Values estimated by a neural network for materials that may not exist (not calculations)

When a-Ag₂₈As₄₀Se₃₂ (at.%) is calculated with ML-r2SCAN with HSE06's shift (remark: a learned potential made the glass; this method failed a lab check), the predicted Tauc gap is 0.62 eV.

When amorphous Si48Nb36Ca16 oxide is calculated with ML-r2SCAN with HSE06's shift (remark: a learned potential made the glass; this method failed a lab check), the predicted Tauc gap is 4.64 eV.

When a-SiO₂–Na₂O–HfO₂ (78.7 mol% SiO₂, 9.3 mol% Na₂O, 12 mol% HfO₂) is calculated with ML-r2SCAN with HSE06's shift (remark: a learned potential made the glass; this method failed a lab check), the predicted Tauc gap is 6.44 eV.

We ran ML-r2SCAN with HSE06's shift on a-In₂O₃–SiO₂–WO₃ (47.1 mol% In₂O₃, 32.4 mol% SiO₂, 20.6 mol% WO₃) (remark: a learned potential made the glass; this method failed a lab check) and found that its predicted Tauc gap is 3.60 eV.

When a-Zr₀.₈₆W₀.₁Hf₀.₀₄O₀.₆₁N₀.₉₉ is calculated with ML-r2SCAN with HSE06's shift (remark: a learned potential made the glass; this method failed a lab check), the predicted Tauc gap is 2.79 eV.

We ran ML-r2SCAN with HSE06's shift on a-Si₀.₇Y₀.₂₄Nb₀.₀₆O₁.₇₇N₀.₀₉ (remark: a learned potential made the glass; this method failed a lab check) and found that its predicted Tauc gap is 4.74 eV.

We ran ML-r2SCAN with HSE06's shift on a-Si₀.₆₉Mg₀.₃₁O₀.₈₅N₀.₅₆ (remark: a learned potential made the glass; this method failed a lab check) and found that its predicted Tauc gap is 5.20 eV.

When a-La₂O₃–WO₃–Al₂O₃ (64.2 mol% La₂O₃, 33.3 mol% WO₃, 2.5 mol% Al₂O₃) is calculated with ML-r2SCAN with HSE06's shift (remark: a learned potential made the glass; this method failed a lab check), the predicted Tauc gap is 4.41 eV.

When a-Hf₀.₅₆Al₀.₃Si₀.₁₄O₀.₇₄N₀.₇₄ is calculated with ML-r2SCAN with HSE06's shift (remark: a learned potential made the glass; this method failed a lab check), the predicted Tauc gap is 3.67 eV.

We ran ML-r2SCAN with HSE06's shift on amorphous Si50Cu44Ga6 oxide (remark: a learned potential made the glass; this method failed a lab check) and found that its predicted Tauc gap is 4.25 eV.

We ran ML-r2SCAN with HSE06's shift on a-SiO₂–GeO₂–B₂O₃ (72 mol% SiO₂, 20.4 mol% GeO₂, 7.5 mol% B₂O₃) (remark: a learned potential made the glass; this method failed a lab check) and found that its predicted Tauc gap is 6.34 eV.

We ran ML-r2SCAN with HSE06's shift on a-Al₂O₃–B₂O₃–K₂O–HfO₂ (34.2 mol% Al₂O₃, 25.4 mol% B₂O₃, 15.8 mol% K₂O, 24.6 mol% HfO₂) (remark: a learned potential made the glass; this method failed a lab check) and found that its predicted Tauc gap is 6.14 eV.

When a-CaO–P₂O₅ (88.3 mol% CaO, 11.7 mol% P₂O₅) is calculated with ML-r2SCAN with HSE06's shift (remark: a learned potential made the glass; this method failed a lab check), the predicted Tauc gap is 5.27 eV.

We ran ML-r2SCAN with HSE06's shift on a-Hf₀.₇₂La₀.₂₁Al₀.₀₇O₀.₉₃N₀.₆₂ (remark: a learned potential made the glass; this method failed a lab check) and found that its predicted Tauc gap is 3.46 eV.

When amorphous Ta48Al39Mg13 oxide is calculated with ML-r2SCAN with HSE06's shift (remark: a learned potential made the glass; this method failed a lab check), the predicted Tauc gap is 4.93 eV.

When a-TeO₂–Al₂O₃–Ga₂O₃–SiO₂ (65.8 mol% TeO₂, 19.6 mol% Al₂O₃, 7 mol% Ga₂O₃, 7.6 mol% SiO₂) is calculated with ML-r2SCAN with HSE06's shift (remark: a learned potential made the glass; this method failed a lab check), the predicted Tauc gap is 3.89 eV.

We ran ML-r2SCAN with HSE06's shift on amorphous Al58Mg30B12 oxide (remark: a learned potential made the glass; this method failed a lab check) and found that its predicted Tauc gap is 5.32 eV.

We ran ML-r2SCAN with HSE06's shift on amorphous Y63B37 oxynitride with 17% N (remark: a learned potential made the glass; this method failed a lab check) and found that its predicted Tauc gap is 4.53 eV.

When a-HfO₂–La₂O₃–SiO₂–BaO (57 mol% HfO₂, 21.2 mol% La₂O₃, 14.5 mol% SiO₂, 7.3 mol% BaO) is calculated with ML-r2SCAN with HSE06's shift (remark: a learned potential made the glass; this method failed a lab check), the predicted Tauc gap is 5.58 eV.

When a-Y₂O₃–WO₃–TiO₂–SiO₂ (21.2 mol% Y₂O₃, 32.7 mol% WO₃, 27.9 mol% TiO₂, 18.2 mol% SiO₂) is calculated with ML-r2SCAN with HSE06's shift (remark: a learned potential made the glass; this method failed a lab check), the predicted Tauc gap is 4.29 eV.

We ran ML-r2SCAN with HSE06's shift on a-HfO₂–ZrO₂–MgO (56 mol% HfO₂, 36 mol% ZrO₂, 8 mol% MgO) (remark: a learned potential made the glass; this method failed a lab check) and found that its predicted Tauc gap is 5.28 eV.

When amorphous Hf44Al41Ta15 oxide is calculated with ML-r2SCAN with HSE06's shift (remark: a learned potential made the glass; this method failed a lab check), the predicted Tauc gap is 5.10 eV.

We ran ML-r2SCAN with HSE06's shift on a-Hf₀.₄₅Al₀.₃₆Ti₀.₁₉O₀.₇₅N₀.₇₂ (remark: a learned potential made the glass; this method failed a lab check) and found that its predicted Tauc gap is 3.24 eV.

We ran ML-r2SCAN with HSE06's shift on amorphous As10Sb22Ta29Se39 (remark: a learned potential made the glass; this method failed a lab check) and found that its predicted Tauc gap is 1.57 eV.

We ran ML-r2SCAN with HSE06's shift on a-Al₂O₃–TiO₂–B₂O₃–SiO₂ (34.6 mol% Al₂O₃, 36.1 mol% TiO₂, 15.8 mol% B₂O₃, 13.5 mol% SiO₂) (remark: a learned potential made the glass; this method failed a lab check) and found that its predicted Tauc gap is 4.37 eV.

We ran ML-r2SCAN with HSE06's shift on amorphous Hf52Sr28Zr20 oxide (remark: a learned potential made the glass; this method failed a lab check) and found that its predicted Tauc gap is 5.43 eV.

We ran ML-r2SCAN with HSE06's shift on a-SiO₂–TiO₂–K₂O–Al₂O₃ (46.5 mol% SiO₂, 37.2 mol% TiO₂, 10.5 mol% K₂O, 5.8 mol% Al₂O₃) (remark: a learned potential made the glass; this method failed a lab check) and found that its predicted Tauc gap is 4.59 eV.

We ran ML-r2SCAN with HSE06's shift on a-HfO₂–La₂O₃–Ta₂O₅–SiO₂ (68.7 mol% HfO₂, 13.3 mol% La₂O₃, 7.2 mol% Ta₂O₅, 10.8 mol% SiO₂) (remark: a learned potential made the glass; this method failed a lab check) and found that its predicted Tauc gap is 5.27 eV.

We ran ML-r2SCAN with HSE06's shift on a-Hf₇₈In₁₆Se₆ (at.%) (remark: a learned potential made the glass; this method failed a lab check) and found that its predicted Tauc gap is 2.53 eV.

We ran ML-r2SCAN with HSE06's shift on a-Ge₄Sb₇Se₈₉ (at.%) (remark: a learned potential made the glass; this method failed a lab check) and found that its predicted Tauc gap is 1.40 eV.

When amorphous In9Al14Se63Te14 is calculated with ML-r2SCAN with HSE06's shift (remark: a learned potential made the glass; this method failed a lab check), the predicted Tauc gap is 1.11 eV.

We ran ML-r2SCAN with HSE06's shift on a-SiO₂–B₂O₃–In₂O₃ (77.3 mol% SiO₂, 17.8 mol% B₂O₃, 4.9 mol% In₂O₃) (remark: a learned potential made the glass; this method failed a lab check) and found that its predicted Tauc gap is 5.85 eV.